ML-HSE06 + spin-orbit coupling predicts that the junction between In₀.₅Al₀.₅As₀.₉₃₇₅P₀.₀₆₂₅ and In₀.₂₅Al₀.₇₅As₀.₅₆₂₅Sb₀.₄₃₇₅ on a (001) In₀.₅Ga₀.₅P substrate (remark: this method failed a lab check) has an E_c(second layer) - E_c(first layer) of -0.01 eV.